Surrogate-model predictions for real and hypothetical materials:

With ML-r2SCAN, we obtain for wurtz-stannite Cu<sub>2</sub>MgSiS<sub>4</sub> a mean lattice thermal conductivity with one isotope of each element at 300 K by the Boltzmann equation in r2SCAN of 5.1 W/(m K).
Calculations on a Co<sub>3</sub>Sr gate electrode on a-SiO<sub>2</sub> with ML-r2SCAN (remark: a learned potential made the glass; this method failed a lab check) yield an effective work function of 2.94 eV.
Calculations on the PbF<sub>2</sub>(111) (fluorite structure)/Pt(001) interface with ML-r2SCAN+rVV10 with HSE06 band edges yield an electron barrier of 3.21 eV.
With ML-r2SCAN+rVV10, we obtain for Sr<sub>14</sub>PdSe<sub>9</sub>Br<sub>20</sub> (11-22) (P3) an ionization energy of 5.35 eV.
Calculations on monolayer MoSSe (Se side down) on As(0001) with ML-r2SCAN+rVV10 yield a unrelaxed work of separation of 0.26 J/m².
With ML-r2SCAN, we obtain for Ba3Ca4 (I4/mmm) an estimated band gap of 0.00 eV.
Calculations on the (11-20) surface of LaMg3C2 (P6/mmm) with ML-r2SCAN yield a surface energy of 0.86 J/m2.
With ML-r2SCAN+U, we obtain for Ti3Fe2CoAs2P4O24 (P21) a shear modulus of 48.3 GPa.
Calculations on As<sub>4</sub>O<sub>4</sub> (I-42m) with ML-r2SCAN yield an electronic permittivity by r2SCAN of 4.00.
Calculations on Hf<sub>2</sub>CuGa<sub>2</sub> (C2/m) with ML-r2SCAN yield a bulk modulus of 138 GPa.
With an ML model of a dielectric-dependent hybrid with spin–orbit coupling, we obtain for the LaGa<sub>0.75</sub>Sc<sub>0.25</sub>O<sub>3</sub>–NaSbO<sub>3</sub> heterointerface grown on LaGaO<sub>3</sub>(001) (remark: this method failed a lab check) an electron barrier from the first layer into the second of -3.82 eV.
Calculations on K<sub>3</sub>Ga<sub>4</sub>Bi<sub>4</sub> (C2/m) with ML-r2SCAN yield a phonon-limited resistivity at 300 K of 149 μΩ cm.